# Surrogate-model predictions for known or invented materials (not simulated directly)

Calculations on R-3m B6O(01-12) on P212121 BeO2H2(011) with ML-r2SCAN+rVV10 with HSE06 band edges yield a valence offset (film less substrate) of 3.5 eV.
With ML-r2SCAN+rVV10 with HSE06 band edges, we obtain for a rhombohedral zinc hexafluorostannate (01-12)/cubic copper tantalum selenide (110) heterostructure a valence offset (film less substrate) of -5.6 eV.